Machine-learning estimates for materials that may not exist

With ML-r2SCAN+rVV10, we obtain for a (-143)-oriented surface of Hf3O8Sn [P-1, #2] an ionization energy of 6.87 eV.
With ML-r2SCAN meta-GGA, we obtain for the (010) surface of AgBGe2As4 [P1] an ionization energy of 4.98 eV.
With ML-r2SCAN meta-GGA, we obtain for a (331)-oriented surface of Cs2F6GaK [Fm-3m, #225] an ionization energy of 6.98 eV.
Calculations on the (011) surface of Cs2Se [Pnma] with ML-r2SCAN+rVV10 yield an ionization energy of 2.63 eV.
With ML-r2SCAN meta-GGA, we obtain for a (0001)-oriented surface of Be4KP3 [R-3m, #166] an ionization energy of 1.21 eV.
With ML-r2SCAN meta-GGA, we obtain for the (100) surface of Ba2Y2S5 [P2/m] an ionization energy of 4.97 eV.
Calculations on a (100)-oriented surface of AsKMg [F-43m, #216] with ML-r2SCAN+rVV10 yield an ionization energy of 2.61 eV.
Calculations on a (110)-oriented surface of NbRb2Se3 [P-1, #2] with ML-r2SCAN+rVV10 yield an ionization energy of 3.49 eV.